ML-r²SCAN+rVV10 predicts that La4Se5Sr (space group C2/m, no. 12) has an ω_p of 3.75 eV.
ML-r²SCAN+rVV10 predicts that GeSeTe (space group C2/m, no. 12) has an ω_p of 2.71 eV.
ML-r²SCAN gives Ni2Ir5As2 (space group R-3m) an ω_p of 5.25 eV.
ML-r²SCAN gives CN2O2Ti5 (space group R-3m, no. 166) an ω_p of 4.79 eV.
ML-r²SCAN gives AuMg6Pt (space group R-3m, no. 166) an ω_p of 6.65 eV.
ML-r²SCAN predicts that Cu8MgTe3 (space group P3m1, no. 156) has an ω_p of 2.60 eV.
ML-r²SCAN gives AsLaPd (space group P-62m, no. 189) an ω_p of 0.83 eV.
ML-r²SCAN predicts that Ba2Pt3Rh (space group P63/mmc, no. 194) has an ω_p of 3.05 eV.